Estimated by a model fitted to DFT

Calculations on Mo interstitial, q = +3 in 3C-SiC with surrogate HSE06 yield a migration barrier of 2.78 eV.